Formula; Symmetry; Functional; Result
RaTi5O11; P21/c; ML-r2SCAN; r2SCAN high-frequency relative permittivity 5.38
orthorhombic CaC2O5; #55; ML-HSE06; high-frequency dielectric constant 2.43
tetragonal NaBa4VO4(CO3)2; #121; ML-r2SCAN; high-frequency dielectric constant 3.34
cubic Ca4B6O12S; #217; ML-HSE06; high-frequency dielectric constant 2.92
monoclinic CrSiF6·4H2O; #14; ML-r2SCAN+U+rVV10 and HSE06; high-frequency dielectric constant 2.02
trigonal Ba5Ta4O15; #165; ML-r2SCAN; r2SCAN high-frequency relative permittivity 4.34
monoclinic Li3Ni2SbO6; #8; ML-r2SCAN+U and HSE06; high-frequency dielectric constant 3.68
rhombohedral ZnMn2TeO6; #146; ML-HSE06; high-frequency dielectric constant 4.18
SrCuBSe3; P21; ML-HSE06; high-frequency dielectric constant 5.35
tetragonal Rb4US5; #87; ML-r2SCAN; r2SCAN high-frequency relative permittivity 4.44
triclinic Ca4PtTi3Si4O20; #2; ML-r2SCAN; r2SCAN high-frequency relative permittivity 4.12
orthorhombic Zr2Zn3Ag6P6O24; #34; ML-r2SCAN; high-frequency dielectric constant 3.44
triclinic Y4Zr3O12; #1; ML-HSE06; high-frequency dielectric constant 4.00
orthorhombic Rb3Sc(BO3)2; #58; ML-r2SCAN0; high-frequency dielectric constant 2.64
RbY(CO3)F2; Pnma; ML-r2SCAN; high-frequency dielectric constant 2.39
tetragonal ZnBeSi2N4; #82; ML-r2SCAN; r2SCAN high-frequency relative permittivity 4.61
rhombohedral K3Cu3As2; #166; ML-r2SCAN; high-frequency dielectric constant 6.92
trigonal RbV(SO4)2; #147; ML-r2SCAN+U and HSE06; high-frequency dielectric constant 2.61
triclinic PbRuF7; #2; ML-r2SCAN; r2SCAN high-frequency relative permittivity 3.26
hexagonal Ag2WSe4; #187; ML-r2SCAN; r2SCAN high-frequency relative permittivity 7.69
FeZnZr4Ge2N8; Pm; ML-r2SCANh; high-frequency dielectric constant 8.5
orthorhombic CsBaVSe4; #63; ML-r2SCAN and r2SCAN+rVV10; high-frequency dielectric constant 5.51
Ca3(PSe4)(PO4); P-1; ML-r2SCAN; high-frequency dielectric constant 4.48
orthorhombic Cs2Al2Si3S10; #43; ML-HSE06; high-frequency dielectric constant 3.60
triclinic HfTiP4O14; #1; ML-HSE06; high-frequency dielectric constant 2.87
orthorhombic GaSbO4; #52; ML-r2SCAN; r2SCAN high-frequency relative permittivity 4.13
monoclinic Cs2VSe3; #12; ML-r2SCAN; high-frequency dielectric constant 4.34
orthorhombic NbOBr; #59; ML-HSE06; high-frequency dielectric constant 5.65
monoclinic Cu8Ag4Cl15F5; #12; ML-r2SCAN; high-frequency dielectric constant 4.25
tetragonal C10H6CuN4NiS4; #131; ML-HSE06; high-frequency dielectric constant 3.54
orthorhombic C4H7InO5; #63; ML-HSE06; high-frequency dielectric constant 2.41
Rb2CoS2; Ibam; ML-HSE06; high-frequency dielectric constant 3.70